Surrogate-model predictions

We ran ML-predicted r2SCAN+rVV10 on Fm-3m Co(100) on I4/mcm CuAl2(110) and found that its work of separation is 4 J/m².
When a rutile IrO<sub>2</sub> (110)/orthorhombic VB (010) junction is calculated with ML-predicted r2SCAN+rVV10, the work of separation is 4.6 J/m².
When an oP<sub>10</sub>-CrB<sub>4</sub> (001)/orthorhombic Ta<sub>3</sub>N<sub>5</sub> (001) junction is calculated with ML-predicted r2SCAN+rVV10 (remark: this method failed a lab check: work of separation), the work of separation is 2.3 J/m².
When a hexagonal Tm (10-10)/tetragonal Ba<sub>4</sub>Sb<sub>2</sub>O (001) junction is calculated with ML-predicted r2SCAN+rVV10 (remark: this method failed a lab check: work of separation), the work of separation is 1.1 J/m².